Estimated by a model fitted to DFT

We ran surrogate HSE06 on the Pd_Si-O_i complex in diamond cubic Si (space group Fd-3m) and found that its E_B (neutral) is 0.57 eV.

When a Sn_Sr substitution beside La replacing a Ti atom in tetragonal SrTiO3 is calculated with estimated HSE06, the fixed-charge binding energy for La_Ti(-1) + Sn_Sr(0) → La_Ti–Sn_Sr(-1) is 0.16 eV.

When a complex of Ta replacing a La atom and interstitial F in hexagonal La2O3 is calculated with ML-predicted HSE06, the energy lowering upon pairing, Ta_La(0) + F_i(-1) → Ta_La–F_i(-1) is 0.38 eV.

When the Cl_O-F_i complex in litharge-type SnO is calculated with surrogate HSE06, the binding energy in the neutral charge state is 1 eV.

When the Bi_Ge-Fe_i complex in germanium is calculated with ML-predicted HSE06, the binding energy (positive if they attract) (Fermi level at the valence band's top) is -0.25 eV.

When Te replacing an O atom beside Fe at an Al site in alpha-Al2O3 (space group R-3c) is calculated with ML-HSE06, the binding energy of the neutral pair is 0.9 eV.

When a vacancy on the oxygen site paired with a chromium interstitial in monoclinic Ga2O3 is calculated with estimated HSE06, the stabilization energy of the pair in v_O(0) + Cr_i(+1) → v_O–Cr_i(+1) is 0.59 eV.

We ran ML-estimated HSE06 on F replacing an O atom paired with a C_i interstitial in HfZrO4 (space group Pc) (an ordered alloy) and found that its binding energy associated with F_O(-1) + C_i(-2) + 2 e⁻ → F_O–C_i(-5) is 1.04 eV.

We ran ML-estimated HSE06 on a S atom occupying a N site beside Ga substituting for B in cubic BN and found that its reaction energy gain for Ga_B(0) + S_N(+1) → Ga_B–S_N(+1) is -0.44 eV.

When the C_Si-Cr_i complex in α-quartz SiO2 is calculated with ML-HSE06, the complex binding energy for total charge 0 is 1.5 eV.

When Be on Mo's site next to Si on Mo's site in bulk 2H-MoS2 is calculated with estimated HSE06, the binding energy (positive if they attract) (Be_Mo(0) + Si_Mo(0) → Be_Mo–Si_Mo(0)) is 0.84 eV.

When In on La's site next to Sr on La's site in rhombohedral LaAlO3 (space group R-3c) is calculated with ML-predicted HSE06, the binding energy at E_F = the conduction band's bottom is 0.03 eV.

When the 1NN complex of the S-on-C substitution with In on the C sublattice in C (space group Fd-3m) is calculated with ML-estimated HSE06, the binding energy of the +1 complex is 2.82 eV.

We ran surrogate HSE06 on the N_i-Na_i pair in wurtzite GaN and found that its binding energy (positive if they attract) (between neutral defects) is 1.82 eV.

We ran surrogate HSE06 on Mg on the Sn site paired with N in place of one O atom in tetragonal rutile SnO2 and found that its binding energy for all-neutral constituents is 1.71 eV.

When the 1NN complex of one Ni atom in an interstitial position with substitutional Ta on the Zn site in wurtzite ZnO is calculated with ML-HSE06, the complex binding energy for total charge +2 is -0.07 eV.

When a complex of C in place of one W atom and Zr replacing a W atom in bulk 2H-WS2 is calculated with ML-HSE06, the binding energy evaluated at the valence band's top is 0.74 eV.

We ran ML-HSE06 on a complex of lithium substituting for germanium and titanium in place of one germanium atom in hexagonal GeO2 and found that its reaction energy gain for Li_Ge(+1) + Ti_Ge(+1) → Li_Ge–Ti_Ge(+2) is 1.07 eV.

When Na substituting for Hf paired with a missing O atom in monoclinic HfO2 is calculated with ML-predicted HSE06, the binding energy (positive if they attract) (Na_Hf(-3) + v_O(+1) → Na_Hf–v_O(-2)) is 1.46 eV.

When an In_Zr substitution next to W in place of one Zr atom in m-ZrO2 is calculated with surrogate HSE06, the binding energy associated with In_Zr(-1) + W_Zr(+2) → In_Zr–W_Zr(+1) is 0.6 eV.

When a complex of Sb on the In site and a Si atom occupying an In site in bixbyite In2O3 is calculated with ML-HSE06, the binding energy of the pair in charge state +3 is -0.23 eV.

We ran ML-predicted HSE06 on the first-neighbour pair formed by Zn at a site normally held by Si and substitutional La on the Si site in beta-Si3N4 (space group P63/m) and found that its complex binding energy for total charge +1 is 1.24 eV.

We ran surrogate HSE06 on the Na_Si substitutional defect immediately neighbouring one Cu atom in place of a host Si atom in zircon-type ZrSiO4 and found that its association energy for Cu_Si(-2) + Na_Si(-1) → Cu_Si–Na_Si(-3) is 0.23 eV.

We ran ML-estimated hybrid DFT (HSE06) on Sn on C's site next to vanadium (V, which isn't a vacancy) on C's site in 4H-SiC (space group P63mc) and found that its binding energy (neutral pair from neutral constituents, positive if bound) is 0.33 eV.